Estimates for ideal, clean interfaces

With ML-r²SCAN+rVV10, we obtain for a film of wurtz-stannite Cu₂HgSiSe₄ (010) on monoclinic hafnium oxide (101̄) a W_sep of 0.64 J/m².